| Crystal | Space group | Case | Method | Remark | Result |
|---|---|---|---|---|---|
| Zr$_2$TiCr$_2$O$_7$ | P$\bar{1}$, no. 2 | - | ML-r²SCAN | - | bulk modulus 178 GPa |
| Sr$_6$ZnAgSbAs$_4$ | Cc, no. 9 | - | ML-G0W0 with spin-orbit coupling | - | estimated energy gap 1.4 eV |
| SrGe(AsO$_4$)$_2$ | C2/m, no. 12 | - | ML-r²SCAN | - | m$_e$* 0.5 mₑ |
| CuZn(110)/GeO$_2$(0001) (quartz type) | - | - | ML-r2SCAN+rVV10 | this method failed a lab check | interface separation energy 0.3 J m⁻² |
| Co2P2O7 | P-1 | (001) surface, from the bulk band edges | ML-r²SCAN | - | valence band maximum below the vacuum level 7.0 eV |
| K$_2$AuP | Cmcm, no. 63 | Sm incorporated on the K sublattice (SmK) | ML-HSE06 | further charges may be stable; 4f levels left out | ε(0/+) − E$_v$ 1.3 eV |
| Li5AgAs2 | I-42d | - | ML-HSE06 | - | estimated energy gap 1.3 eV |
| BeB2ON2 | Cmc21 | - | ML-r²SCAN | - | m$_e$* 0.6 mₑ |
| Fr$_2$SeF$_7$ | P6$_3$, no. 173 | - | ML-r²SCAN | - | m$_e$* 17 mₑ |
| PbSnO$_3$–Ba$_{0.5}$Sr$_{0.5}$TiO$_3$ heterointerface (substrate: BaHf$_{0.25}$Sn$_{0.75}$O$_3$(001)) | - | - | an ML model of a dielectric-dependent hybrid + spin-orbit coupling | this method failed a lab check | valence band lineup (PbSnO$_3$ measured from Ba$_{0.5}$Sr$_{0.5}$TiO$_3$) 0.1 eV |
| iridium | Fm$\bar{3}$m, no. 225 | isolated P solute atom | ML-r²SCAN | - | enthalpy of dissolution of the solute from its elemental form 1.2 eV |
| sulvanite-type copper vanadium selenide | - | Si incorporated on the vanadium sublattice ($\mathrm{Si_{V}}$) | ML-r2SCAN with HSE06 band edges | further charges may be stable | ε(-/0) − E$_v$ 0.4 eV |